Estimated by a model fitted to DFT

Ta (110) deposited on CaMoO4 (112) by ML-predicted r2SCAN+rVV10 (remark: this method failed a lab check: a work of adhesion's change between two substrates) → reversible work per unit area to separate the interface into two free surfaces 2.14 J/m2